Properties predicted by machine learning for real and hypothetical materials (not simulated directly)

According to ML-r²SCAN, Au alloyed with Tc (T = 450 K) has a free energy of segregation to grain boundaries of -0.11 eV.